V_{O} migration in orthorhombic Sr2SnO3 (space group Immm, orthorhombic) (ion charge: -2, path: the easiest) was studied in ML-HSE06 on a learned potential's paths, where its migration barrier equals 0.82 eV. V_{Cr} migration in orthorhombic Zn2CrSe3 (space group Imm2, orthorhombic) (path: the easiest) was studied in ML-r2SCAN on a learned potential's paths, where its migration barrier equals 1.07 eV. V_{Sr} migration in orthorhombic Sr2HfO4 (space group Pbam, orthorhombic) (ion charge: 2, path: the easiest) was studied in ML-r2SCAN on a learned potential's paths, where its migration barrier equals 0.67 eV. Within ML-r2SCAN+rVV10 on a learned potential's paths, v_{Sr} migration in hexagonal SrLa3Se4 (space group P6_3/mmc, hexagonal) (path: the easiest) is found to have a migration barrier of 1.35 eV.